# Machine-learning estimates for materials that may not exist

[ML-r²SCAN+rVV10] cubic LaPd₃(111)/rhombohedral LaAlO₃(011̄2) interface: shortest distance across = 2.26 Å